Approximate values from a learned model for known or invented materials (not simulated directly).

| Crystal | Symmetry | Case | Theory | Remark | Result |
|---|---|---|---|---|---|
| film of hexagonal NbN (10$\bar{1}$0) on SiGe (110), lattice match 2 | - | - | ML-r²SCAN+rVV10 with HSE06 band edges | this method failed a lab check | φ$_{Bn}$ 0.4 eV |
| Ir$_2$Nd$_2$BaH$_{12}$Te | No. 12 | $\mathrm{Mg_{Nd}}$ center | an ML model of the study of a defect (r²SCAN, against HSE06's band edges) | further charges may be stable | defect formation enthalpy at mid-gap E$_F$ under the growth conditions most favourable to the defect 1.7 eV |